Values estimated by a neural network for materials that may not exist

Task: estimate the ML-DFT (r2SCAN) result for Ti with V in solid solution (400 K).
Answer: grain boundary segregation free energy -0.23 eV

Task: estimate the ML-DD-r2SCANH with spin-orbit coupling result for Ca₂Si₅N₈ (Pmn2₁).
Answer: estimated energy band gap 5.57 eV

Task: estimate the ML-r2SCAN with HSE06's shift result for amorphous Si₂₆As₇₄ (remark: a learned potential made the glass; this method failed a lab check).
Answer: estimated Tauc gap 1.25 eV

Task: estimate the ML-r2SCAN with hybrid band edges result for an a-GeMgO₃ gate dielectric on Ge (remark: a learned potential made the glass; this method failed a lab check).
Answer: conduction-band offset ΔEc (GeMgO₃ minus Ge) 1.68 eV

Task: estimate the ML-hybrid DFT (HSE06) result for La3Y9Te16I4 (I-4m2).
Answer: estimated energy band gap 1.13 eV

Q: What does ML-r2SCAN+rVV10 give for amorphous La₀.₄₇Si₀.₄₂Lu₀.₁₁O₁.₂₀₂N₀.₃₃₉ (remark: a learned potential made the glass)?
A: The formation energy per atom is -3.03 eV per atom.

Q: What does ML-DFT (r2SCAN) give for a Li₁₆As₁₅I(0001) slab (P3m1)?
A: The E_vac − E_VBM is 3.86 eV.

Task: estimate the ML-DFT (r2SCAN) result for Ca₃₂Y₈S₃₅O₅ (C2/m).
Answer: incompressibility 69 GPa

Q: What does ML-r2SCAN+rVV10 with HSE06 band edges give for the TiSi₂(001) [Fddd]/SrS(100) [Fm3̄m] interface (remark: this method failed a lab check)?
A: The n-SBH is 0.76 eV.

Q: What does ML-DFT (r2SCAN) give for ZnGeSe₂Cl₂ (I4̄2d) (temperature: 300)?
A: The average lattice thermal conductivity κL at 300 K without isotope scattering (Boltzmann transport equation, r2SCAN) is 0.96 W/(m K).

Q: What does ML-r2SCAN+rVV10 give for amorphous Al₀.₉₃Sr₀.₀₇O₁.₁₂₁N₀.₂₃ (remark: a learned potential made the glass)?
A: The dens. is 3.23 g/cm³.

Q: What does ML-r2SCAN+rVV10 on a learned potential's paths give for K migration by the interstitial mechanism in KNi2Se3 (R-3m) (charge: 2, path: the easiest)?
A: The migration barrier Em is 0.34 eV.